{"compound": "a-Hf0.41Al0.31Zr0.16La0.12O1.785", "method": "ML-r2SCAN+rVV10", "remark": "a learned potential made the glass", "formation energy [eV/atom]": -3.6}
{"compound": "Mg2Zr6ScAg3Hg", "space_group": "I4/mmm, No. 139", "method": "ML-r2SCAN", "bulk modulus B0 [GPa]": 90}
{"compound": "crystalline Mn3TiN4 on amorphous ZrO2", "method": "ML-r2SCAN", "remark": "a learned potential made the glass", "W_sep (unrelaxed) [J m-2]": 1.9}
{"compound": "Ho2WB6", "space_group": "Pbam, No. 55", "method": "ML-r2SCAN", "plasma energy [eV]": 1.6}
{"compound": "Cu2(AsO4)(OH)", "space_group": "P2_1/c, No. 14", "method": "ML-r2SCAN+U", "predicted energy gap [eV]": 2.0}
{"compound": "Rb2Zr2Ti2O9", "space_group": "P2, No. 3", "method": "ML-r2SCAN+rVV10", "rigidity modulus [GPa]": 38}
{"compound": "P21/c Pb2O3(100) on Fm-3m PbSe(110)", "method": "ML-r2SCAN+rVV10", "remark": "this method failed a lab check", "work of separation [J m-2]": 0.6}
{"compound": "(NH3OH)2SiF6·2H2O", "space_group": "C2/c", "method": "ML-r2SCAN+rVV10", "rigidity modulus [GPa]": 10}